- Si2TeS3 in P21/c: ML-r2SCAN meta-GGA static dielectric constant ε_0 6.02
- Sr2TiO4(001) (K2NiF4 structure)/Pb(001) interface: ML-r2SCAN+rVV10 with HSE06 band edges barrier height Φ_Bn 0.99 eV
- potassium zinc molybdenum oxide K5Zn7Mo2O13 in I4/mmm: ML-r2SCAN meta-GGA estimated E_gap 0.00 eV
- Ti-Cu-Hg compound TiCu2Hg2 in I4/mmm, (001) surface: ML-r2SCAN meta-GGA energy of oxygen adsorption with the regularized-restored SCAN (r²SCAN) functional 1.94 eV
- film of cubic MgAg(110) on orthorhombic CsPbBr3(010): ML-r2SCAN+rVV10 (remark: this method failed a lab check) work of separation W_sep 0.69 J/m2
- yttrium aluminum phosphide YAl4P5 in R3m: ML-r2SCAN meta-GGA G-modulus 41.0 GPa
- P63/mmc Zr2InN(0001) on Pm-3m BaZrO3(100): ML-r2SCAN+rVV10 with HSE06 band edges (remark: this method failed a lab check) barrier height Φ_Bn 0.48 eV
- chromium silver nitride Cr3AgN in Pm-3m, (111) surface: ML-r2SCAN meta-GGA work function 4.67 eV